{"formula": "Er2Mn2CdSnOs2", "sg": "P2/m", "xc": "ML-r2SCAN+rVV10", "remark": "4f levels left out", "predicted bandgap energy [eV]": 0.00}